Formula & Space group & System & Theory & Remark & Result \\
\hline
Mg$_7$Sc$_{28}$Fe$_{15}$Sn$_4$ & Cmmm & (010) facet & ML-r²SCAN & - & specific surface energy 0.96 J/m2 \\
Ba6Ga2O3N4 & P-1 & (001) surface & ML-r²SCAN & - & E$_{vac}$ − E$_{VBM}$ 1.70 eV \\
a-AlO$_{1.71}$Zn$_{0.19}$–gallium nitride interface & - & - & ML-r²SCAN with hybrid band edges & a learned potential made the glass; this method failed a lab check & conduction band offset (insulator minus the semiconductor) 2.10 eV \\
Ru$_3$Ga$_2$Ge & Cmmm & (010) facet & ML-r²SCAN & - & E$_{vac}$ − E$_F$ 4.74 eV \\
Ca$_9$MgFe$_2$Ni$_{21}$B$_{10}$ & I-4m2 & - & ML-r²SCAN, quasi-harmonic to first order & - & direction-averaged linear expansion coefficient α$_L$(300 K) computed with the r2SCAN functional 10.7 10⁻⁶/K \\
LuIn$_3$Te$_4$Br$_4$ & C2 & - & ML-r²SCAN+rVV10 & - & rigidity modulus 9.1 GPa \\
Sr$_2$Zr$_6$Si$_2$PC$_{10}$ & Cmcm & (100) facet & ML-r²SCAN & - & E$_{vac}$ − E$_F$ 3.22 eV \\
C$_8$H$_8$N$_6$O$_3$ & P-1 & - & ML-r²SCAN+rVV10 & - & rigidity modulus 7.1 GPa \\
cesium metatitanate & Cmce & (001) facet & ML-r²SCAN & - & specific surface energy 0.28 J/m2 \\
NdTi$_2$Cu$_6$AgPt$_4$ & Cm & - & ML-r²SCAN, quasi-harmonic to first order & - & direction-averaged linear expansion coefficient α$_L$(300 K) computed with the r2SCAN functional 12.2 10⁻⁶/K \\
RbNa$_2$Y$_3$Hg$_6$ & P4/nmm & (110) facet & ML-r²SCAN & - & specific surface energy 0.56 J/m2 \\
CaZnCl$_4$ & I4$_1$cd & temperature: 300 & ML-r²SCAN & - & Tr(κ$_L$)/3 of the isotopically pure material at 300 K (BTE, r2SCAN functional) 0.56 W m⁻¹ K⁻¹ \\
HfTiIn & Cmce & (100) facet & an ML model of the study of adsorption in HSE06 (starting from r²SCAN's structures) & - & hydrogen adsorption energy calculated with the HSE06 hybrid functional -0.79 eV \\
Pr$_6$CoTcMoBr$_{17}$ & Cmc2$_1$ & - & ML-r²SCAN+rVV10 & - & electron band mass 18.7 m_0 \\
La$_3$AlN$_2$ & P6$_3$/mmc & - & ML-rev-vdW-DF2 & - & estimated band-gap energy 0.00 eV \\
FeB$_4$O$_7$ & Pmn2$_1$ & at 300 K & ML-r²SCAN & - & phonon thermal conductivity of the isotopically pure crystal 14.4 W m⁻¹ K⁻¹ \\
tetragonal Na₂HgSnTe₄ & I-4 & at 300 K & ML-r²SCAN+rVV10 & - & phonon thermal conductivity of the isotopically pure crystal 0.35 W m⁻¹ K⁻¹ \\
Ra$_3$Sc(CO$_3$)F$_7$ & I4mm & (101) facet, from the bulk band edges & ML-r²SCAN & - & E$_{vac}$ − E$_{VBM}$ 5.96 eV \\
zinc metagermanate & R3c & interchange of one Ge atom and one Zn atom, charge: 0 & ML-r²SCAN & - & formation energy of a close antisite pair 0.56 eV \\
LiIr$_2$Pt & P4/mmm & (201) facet & ML-GGA-PBEsol & - & specific surface energy 2.15 J/m2 \\
51.5Ga$_2$O$_3$–48.5SiO$_2$ glass (mol%) & - & - & ML-r²SCAN+rVV10 & a learned potential made the glass & energy of formation ΔE$_f$ -2.31 eV/atom \\
GaAs$_{0.125}$Sb$_{0.875}$/indium arsenide heterojunction on Ge(110) & - & - & ML-HSE06 with spin–orbit coupling & this method failed a lab check & conduction-band edge of the second layer above that of the first layer -0.53 eV \\
BiZn$_6$IO$_{12}$ & R-3 & - & ML-r²SCAN+U & - & rigidity modulus 52 GPa \\
Nb$_2$CoGa$_3$ & P6$_3$/mmc & (11-22) facet & ML-r²SCAN & - & specific surface energy 1.97 J/m2 \\
Cd$_2$YSbO$_6$ & P2$_1$/c & - & ML-r²SCAN & - & estimated band-gap energy 2.71 eV \\
C$_{10}$H$_{14}$O$_3$Se & P-1 & - & ML-r²SCAN+rVV10 & - & rigidity modulus 5.8 GPa \\
Mo3Ta on amorphous HfSiO4 & - & - & ML-r²SCAN & a learned potential made the glass; this method failed a lab check & effective metal work function 4.12 eV \\
a-La$_{0.7}$P$_{0.3}$O$_{1.8}$–gallium nitride interface & - & - & ML-r²SCAN with hybrid band edges & a learned potential made the glass; this method failed a lab check & conduction band offset (insulator minus the semiconductor) 2.68 eV \\
La$_{12}$Na$_6$O$_{25}$ & C2 & - & ML-r²SCAN & - & E$_{form}$ -2.88 eV/atom \\
ordered Zr$_{0.5}$Ti$_{0.5}$Sb$_{0.5}$P$_{0.5}$ & P6$_3$mc & - & ML-r²SCAN & - & plasma frequency ω$_p$ 2.31 eV \\
Ta$_2$Se$_5$ & P2$_1$/m & - & ML-r²SCAN & - & rigidity modulus 21.0 GPa \\
86SnO$_2$–7.5Al$_2$O$_3$–6.5MgO glass (mol%) & - & - & ML-r²SCAN+rVV10 & a learned potential made the glass & dens. 6.11 g/cm3 \\